Surrogate-model predictions

crystal; theory; remark; work of separation [J/m²]
P63/mmc Zr(10-10) on Pna21 ZnSiN2(010); ML-predicted r2SCAN+rVV10; this method failed a lab check: work of separation; 3.34
I41/a ZrGeO4(001) on P63/mmc SrIn2P2(0001); ML-predicted r2SCAN+rVV10; -; 1.25
P-6m2 MoP(10-11) on Pnma IrSi(101); ML-predicted r2SCAN+rVV10; -; 3.53
Er2O2Se(0001) deposited on SiO2(001) [P41212]; ML-predicted r2SCAN+rVV10; -; 2.04
P-6m2 NbN(10-11) on R-3m KLuS2(10-14); ML-predicted r2SCAN+rVV10; this method failed a lab check: work of separation; 1.82
MoP(10-10) deposited on α-W(100); ML-predicted r2SCAN+rVV10; -; 5.64
LaMg2(110) deposited on FePt(001); ML-predicted r2SCAN+rVV10; -; 3.41
PdSb2(111) deposited on WB2(0001); ML-predicted r2SCAN+rVV10; -; 3.15
Cr2AlC(0001) deposited on LaRu2(111); ML-predicted r2SCAN+rVV10; -; 3.12
α-W(111) deposited on BaS(100); ML-predicted r2SCAN+rVV10; this method failed a lab check: work of separation; 1.27
HfRu(110) deposited on NdOCl(001); ML-predicted r2SCAN+rVV10; this method failed a lab check: work of separation; 0.7
C2/m GaTe(20-1) on Fm-3m RaF2(111); ML-predicted r2SCAN+rVV10; -; 0.46
Th(111) deposited on Ta4N5(100); ML-predicted r2SCAN+rVV10; -; 3.27
P63/mmc Ho(10-10) on Fm-3m Al(111); ML-predicted r2SCAN+rVV10; -; 2.52
TiGa3(112) deposited on RbI(110); ML-predicted r2SCAN+rVV10; this method failed a lab check: work of separation; 0.34
Fd-3m TiW(100) [bcc (100)] on P42/mnm FeF2(101); ML-predicted r2SCAN+rVV10; this method failed a lab check: work of separation; 2.19